Within ML-DFT-r2SCAN, KZn2Po2 (P2/c) is found to have a ΔE_f of -0.5 eV atom⁻¹.

Within an ML model of the study of a defect (r2SCAN, against HSE06's band edges), a substitutional iron impurity at the zinc site in O7 V2 Zn2 (No. 15) (remark: further charges may be stable) is found to have a formation energy of the defect with the Fermi level at mid-gap, under growth conditions that favour it of -0.3 eV.

Within ML-r2SCAN+U, La3 Mo1 O29 P6 Ti4 (No. 8) is found to have a conduction-band effective mass of 21 m_0.

A substitutional nitrogen impurity at the tellurium site in Al8 Bi2 Mg4 Te13 (No. 82) (in the growth that favours it most) was studied in ML-r2SCAN+rVV10 with HSE06 band edges (remark: further charges may be stable), where its defect formation energy E^f for a mid-gap Fermi level equals 2.4 eV.